Estimated by a model fitted to DFT

| Compound | Space group | Case | Functional | Result |
|---|---|---|---|---|
| 4H-SiC | P63mc | antimony at a silicon site beside an arsenic atom occupying a silicon site | estimated HSE06 | binding energy for E_F pinned at the valence band's top -0.46 eV |
| low quartz (SiO2) | - | N interstitial beside a Ga atom occupying a Si site | estimated HSE06 | binding energy associated with Ga_Si(-1) + N_i(+1) → Ga_Si–N_i(0) 1.82 eV |
| CuAu-I ordered InGaAs2 | P-4m2 | Be substituting for Ga next to Lu replacing an In atom, an ordered alloy | ML-HSE06 | charge-neutral pair binding energy 0.01 eV |
| h-BN | P63/mmc | complex of Na at a B site and S at a N site | ML-predicted HSE06 | binding energy of the pair in charge state +1 2.04 eV |